Machine-learning estimates, not calculations

We ran ML-predicted r2SCAN on Nb hopping via vacancies in ZrN in Fm-3m (rock-salt, on Zr's site, paired with a vacancy of Zr) and found that its migration enthalpy is 4.44 eV. We ran estimated HSE06 on the S_O-Sr_Zr complex in monoclinic ZrO2 and found that its binding energy of the complex formed via S_O(+4) + Sr_Zr(0) → S_O–Sr_Zr(+4) is 2.93 eV. We ran surrogate HSE06 on O on the Si sublattice in the first coordination shell of In on the Si sublattice in diamond cubic Si in Fd-3m (remark: shallow levels aren't counted) and found that its 0/-1 level relative to the VBM is 0.99 eV. When the K_W-N_Se complex in bulk 2H-WSe2 is calculated with ML-estimated HSE06, the complex binding energy, K_W(-1) + N_Se(-1) → K_W–N_Se(-2) is 0.55 eV.